# Learned estimates of DFT results for materials that may not exist

crystal; method; remark; W_sep (unrelaxed) [J m-2]
Bi₃Ni in contact with a-Al₂O₃; ML-r2SCAN; a learned potential made the glass; 0.16